Machine-learning estimates.

formula, space group, system, method, result
Sc6Sn2GeSe3, C2/m, -, ML-DFT-r2SCAN, elastic constant (C11) 127 GPa
Na2Ga3SbO8, R-3m, -, ML-r2SCAN + spin-orbit coupling, r2SCAN gap with the coupling 3.4 eV
VZn2O5, Pnma, at T = 300 K, ML-r2SCAN+U, lattice thermal conductivity 2.1 W/(m K)
La2TiC3, Immm, -, ML-DFT-r2SCAN, unscreened plasma energy of free electrons 2.7 eV
La3InSi6Ag6Au3, I-4m2, -, ML-DFT-r2SCAN, states at the Fermi level 0.28 per eV per atom
EuUAl2I11Cl, P63/mmc, -, ML-r2SCAN+rVV10, vibrational free energy (200 K) -30 meV/atom
MnMg2HgO, P4/mmm, -, ML-DFT-r2SCAN, permittivity at 633 nm (ε1) -1
Rb2PtBr3F, Amm2, -, ML-r2SCAN+rVV10, distance to the next valence band 0.05 eV